# Estimates from a network trained on simulations for possibly hypothetical materials

compound  symmetry  system  theory  remark  result
BeSnSbAs  No. 9  vacancy on the As sublattice  ML-r2SCAN+rVV10 with HSE06 band edges  further charges may be stable  transition level above valence band (0/-1) 0.35 eV
cobalt(III) sulfate  No. 2  (10-1) surface plane, from the bulk band edges  ML-r2SCAN+U  -  ionization potential 8.85 eV
AgCuZnSnSe4  I-4  Cu vacancy  ML-hybrid DFT (HSE06)  further charges may be stable  transition level above valence band (0/-1) 0.04 eV
Ra3Er4O9  No. 155  -  ML-DFT (r2SCAN)  -  electronic permittivity 4.01
Sr2RhPt3  R-3m  -  ML-DFT (r2SCAN)  -  plasma frequency 3.80 eV
Ba3Fe2O5Se  No. 123  T = 300 K  ML-DFT (r2SCAN)  -  isotopically pure lattice thermal conductivity 3.3 W/(m K)
CsIrO3C  Pnma  -  ML-DFT (r2SCAN)  -  hole mass 3.9 m_e
YHfNbO6  No. 13  (010) surface plane  ML-RPBE  -  adsorption energy of CO by RPBE -0.27 eV
Fd-3m Si(110) on Cmc21 CaZnF4(010)  -  -  ML-r2SCAN+rVV10  this method failed a lab check  work of separation 0.85 J/m²
Zr3Sn2Se8  No. 12  substitutional Sb on the Sn site  ML-r2SCAN+rVV10 with HSE06 band edges  further charges may be stable  transition level above valence band (+1/0) 0.87 eV
ClRbBi  No. 160  -  ML-r2SCAN+rVV10  -  hole mass 0.77 m_e
Si2La2O7  P-1  -  ML-r2SCAN+rVV10  -  predicted band gap 5.24 eV
V2RuPt  P2/m  -  ML-DFT-PBEsol  -  bulk modulus 265 GPa
AuBe12  Pnma  -  ML-DFT (r2SCAN)  -  bulk modulus 129 GPa
CaIn2I8  No. 12  -  ML-r2SCAN+rVV10  -  electron effective mass 0.58 m_e
Y2Cr3Fe9O4  P4  -  ML-r2SCAN, quasi-harmonic to first order  -  mean linear thermal expansion at 300 K by r2SCAN 9.9 10⁻⁶/K
Ga3Hf/a-HfSiO4 gate stack  -  -  ML-DFT (r2SCAN)  a learned potential made the glass  unrelaxed work of separation 0.59 J/m²
Co3Pt4As8In6  No. 10  (20-1) surface plane  ML-DFT (r2SCAN)  -  adsorption energy of S by r2SCAN -0.71 eV
Sn6O11(OH)2  No. 166  T = 300 K  ML-DFT (r2SCAN)  -  isotopically pure lattice thermal conductivity 10.7 W/(m K)
Li11TiSb5  No. 8  -  ML-hybrid DFT (HSE06)  -  electronic permittivity 9.8
film of a-Ba2P2O7 on InGaP2  -  -  ML-r2SCAN with hybrid band edges  a learned potential made the glass; this method failed a lab check  electron barrier 2.82 eV
AlGaN2(0001)–ScSe interface  -  -  ML-r2SCAN with HSE06 band edges  this method failed a lab check  electron barrier 1.35 eV
Sr3C6F5  No. 187  -  ML-r2SCAN, from the Fermi surface  -  mean plasma frequency 3.28 eV
N20H8Cl10O4  No. 139  -  ML-r2SCAN+rVV10  -  predicted band gap 0.15 eV